ML-r2SCAN with HSE06 band edges predicts that C replacing S in Li2MgGeS4 (Pc) (remark: further charges may be stable) has an acceptor ionization energy (0/−) of 2.35 eV.
ML-r2SCAN+U+rVV10 gives Mn2Tl5CuAg2Cl13 (Pm-3m) an electron effective mass m* of 0.54 m₀.
ML-HSE06 with spin–orbit coupling predicts that ZnSe0.75Te0.25/Si0.59375Ge0.40625 on GaAs(001) (remark: this method failed a lab check) has a conduction band offset (second layer relative to the first layer) of -0.37 eV.
ML-r2SCAN+rVV10 with HSE06 band edges predicts that a native Te interstitial in Mg3BeTe4 (I-42m) (in the growth that favours it most) (remark: further charges may be stable) has a midgap formation energy of 1.64 eV.